Approximate values: calculated results with some random noise added.

With exchange and correlation described by approximate r2SCAN (VASP, relaxed), the ΔΦBn for B substituting for Ge in plane 4 (site 3, 3 Ge and 1 Si neighbors) at the a-Ti0.50(Si,Ge)0.50/Si0.5Ge0.5 interface, sample 3 is about 0.60 eV.
In approximate r2SCAN (VASP, relaxed), the ΔΦBn associated with C for Si in the film (site 1, with 6 Ti and 2 Si as neighbours) at a contact of amorphous Ti0.50Si0.50 on Si, sample 11 is -0.1 eV.
Within approximate r2SCAN (VASP, relaxed), the ΔΦBn for C in a void of the film (site 3, with 1 Ti and 3 Si as neighbours) at a contact of amorphous Ti0.50Si0.50 on Si, sample 1 comes to 0.02 eV.
The approximate r2SCAN (VASP, relaxed) value of the ΔΦBn for B-doped a-Ti0.50Si0.50/Si contact sample 11 (dopant on Si site 1, layer 2, coordination: 1 Ti + 4 Si) is about 0.11 eV.
For Sn-doped a-Ti0.50Si0.50/Si contact sample 10 (dopant on Si site 2, layer 1, coordination: 2 Ti + 2 Si), the ΔΦBn expected from approximate r2SCAN (Ansatz, on VASP's structure, k points: 4) is about 0.12 eV.
At the approximate r2SCAN (VASP, relaxed) level, the ΔΦBn for the Sb_Si defect coordinated to 2 Ge and 2 Si at site 2 in plane 2 of Si0.5Ge0.5/a-Ni0.50(Si,Ge)0.50 junction sample 1 is -0.20 eV.
Q: What is the approximate HSE06 + spin-orbit coupling ΔΦBn for Ga substituting for Ge in plane 5 (site 3, 1 Ge and 3 Si neighbors) at the a-Ti0.50(Si,Ge)0.50/Si0.5Ge0.5 interface, sample 13? A: 0.80 eV.
Note on Sn substituting for Si in plane 2 (site 2, 4 Si neighbors) at the a-Ti0.33Si0.67/Si interface, sample 4: ΔΦBn with approximate r2SCAN (VASP, unrelaxed) is about -0.09 eV.
When Sb substituting for Ge in plane 3 (site 4, 2 Ge and 2 Si neighbors) at the a-Ti0.33(Si,Ge)0.67/Si0.5Ge0.5 interface, sample 1 is treated with approximate r2SCAN (VASP, relaxed, spin orbit: False), the ΔΦBn is -0.7 eV.
For reference, the approximate HSE06 (VASP, unrelaxed) ΔΦBn for Al substituting for Ge in plane 3 at the interface of amorphous Ti0.33(Si,Ge)0.67 on Si0.5Ge0.5 (site 4, with 1 Ti, 1 Ge and 3 Si neighbors, sample 4) is 0.58 eV.
Here the ΔΦBn for the In-on-Si defect in atomic layer 3 (site 1, next to 4 Si atoms) of the Si/amorphous Ti0.50Si0.50 junction, wide sample 1 is given by approximate r2SCAN (VASP, relaxed) as 0.2 eV.
